These calculated values have been blurred a little, so none is exact.

Entry for Cl as an interstitial at the interface of Si0.75Ge0.25 on Si(001) (1.69×10¹⁴ per cm²) (remark: the alloy is an ordered stand-in): approximate r2SCAN impurity energy at the interface relative to the Si interior = about -0.09 eV.
Question: For calcium substituting for aluminum next to fluorine substituting for oxygen in α-Al₂O₃, what is the charge-state transition level (+/0) referenced to the VBM in approximate r2SCAN? Answer: about -0.14 eV.
Density functional theory with approximate PBE0 puts the metastable charge-state transition level (4+/3+) referenced to the VBM for fluorine substituting for oxygen next to nitrogen substituting for oxygen in hafnium zirconium oxide HfZrO₄ (Pc, alloy in an ordered configuration) at about 2.46 eV.
The migration energy along [0 0 1] that approximate r2SCAN assigns to migration of the beryllium interstitial in hafnium oxide HfO₂ (P2₁/c, monoclinic, +2 charge state) is 1.0 eV.
Approximate HSE06 + spin-orbit coupling change in n-type Schottky barrier height for As for Ge in the film (site 5, with 3 Ti and 2 Si as neighbours) at a contact of amorphous Ti0.33(Si,Ge)0.67 on Si0.5Ge0.5, sample 3: 0.0 eV.
Method: approximate r2SCAN; property: binding energy Eb for (Mg_Ga-Hᵢ)• from Mg_Ga× + Hᵢ• (energy cost of separating the pair); structure: magnesium substituting for gallium next to a hydrogen interstitial in monoclinic Ga₂O₃; value: 0.2 eV.
In the case of Sc replacing Al, Ga or In at the interface of In₀.₅Al₀.₅As grown on (001) In₀.₅Ga₀.₅As (impurity sheet density 1.44×10¹⁴ cm⁻²), the E(solute at interface) − E(solute in bulk In₀.₅Al₀.₅As) from approximate r2SCAN is about -0.1 eV.
We report the approximate r²SCAN+rVV10 interface separation energy for tantalum nitride (10-10) (P-62m)/InGa₃N₄(010) [wurtzite (11-20)] (remark: this method failed a lab check: work of separation) as 2.69 J m-2.
Estimated binding energy Eb for neutral pair from neutral constituents (energy cost of separating the pair) for silicon substituting for antimony next to zinc substituting for gallium in GaSb-I (approximate HSE06): -0.11 eV.
With approximate HSE06, the binding energy Eb for neutral pair from neutral constituents (energy cost of separating the pair) for carbon substituting for sulfur next to tungsten substituting for molybdenum in molybdenite (MoS₂) (P6₃/mmc) is 0.2 eV.
For interstitial H at the Al₀.₂₅Ga₀.₇₅N/GaN(0001) interface (impurity sheet density 2.85×10¹⁴ cm⁻²), the E(solute at interface) − E(solute in bulk GaN) expected from approximate HSE06 is about 0.02 eV.
Modelling PtSn2 on InGaAs2(110) (remark: this method failed its lab check) with approximate r²SCAN with HSE06 band edges, one finds that the p-type barrier height is about 0.6 eV.
